We used a machine-learned model to estimate what the named method would give for every value below; these are not calculations or measurements. Some random noise has been added.

For the Cr interstitial with Sc at a site normally held by Si as its nearest neighbour in SiGe (F-43m), ML-estimated HSE06 gives the pair binding strength (energy by which the neutral pair lies below its separate neutral constituents) as 1.90 eV.
Based on ML-estimated HSE06, the neutral-interstitial binding energy for the complex formed when an interstitial Pd atom joins the vacancy-dopant cluster GeV in Si is estimated at 4.5 eV.
What does ML-estimated HSE06 give for the interstitial-to-cluster binding energy of interstitial Au trapped by a complex of one vacancy and two Al on adjoining lattice sites in germanium (remark: all defects neutral)? 4.8 eV.
Turning to the Cr_i defect added to a vacancy with four In on neighbouring lattice sites in silicon, the ML-estimated HSE06 interstitial binding energy (relative to the existing neutral cluster and a distant neutral interstitial, positive if bound) amounts to 1.4 eV.
In ML-estimated HSE06, the sequential binding energy (energy with which the preformed neutral cluster holds one further neutral interstitial) associated with the complex formed when interstitial B joins a vacancy decorated with three S on adjacent substitutional sites in silicon is about 1.3 eV.
Question: For interstitial Pt bound to the vacancy-centred Sb4V cluster in silicon, what is the trap binding energy (last interstitial only, all species neutral, positive if trapped) in ML-estimated HSE06? Answer: 1.6 eV.
The defect binding energy (pair and separate parts all uncharged, positive means bound) for C occupying one Ge site in the first coordination shell of one C atom in place of a host Ge atom in germanium, according to ML-estimated HSE06, is -0.8 eV.
We report the ML-estimated HSE06 binding energy (separated minus paired, all defects neutral) for a pair of adjacent defects in SiGe, ordered as zinc blende (the real alloy is random) comprising Nb at an interstitial site and an interstitial Au atom as 0.9 eV.
In this work, the stepwise interstitial binding energy for an interstitial Al atom held at a cluster of three Zn substituted next to a vacancy in germanium (remark: all defects neutral) at the ML-estimated HSE06 level is 3.45 eV.
Checked the ML-estimated HSE06 cluster binding energy (isolated neutral vacancy and dopants minus the neutral cluster) for the Zn2N2V complex in Ge (Fd-3m) and got 5.21 eV.
According to ML-estimated HSE06, the binding energy (cost of moving the two defects far apart, all species neutral) for one Ru atom in place of a host Si atom paired with substitutional W at nearest-neighbour distance in Si equals 1.1 eV.
The ML-estimated HSE06 data give the sequential binding energy (energy with which the preformed neutral cluster holds one further neutral interstitial) for an extra Cr atom between lattice sites held at a monovacancy with one C substituted in its first shell in Si (Fd-3m) as 4.23 eV.
Evaluating the neutral-pair binding energy for the nearest-neighbour pair of one Sc atom in an interstitial position and one Au atom in place of a host Si atom in SiGe with ML-estimated HSE06 gives 2.2 eV.
